Li$_2$ZnOsO$_6$ [R3], interstitial oxygen | ML-HSE06 (remark: further charges may be stable) | ε(1+/0) − E$_v$: 1.3 eV
Na$_2$PYF$_6$ [C2/m] | ML-r2SCAN | electronic part of the relative permittivity (ε$_{el}$): 2.4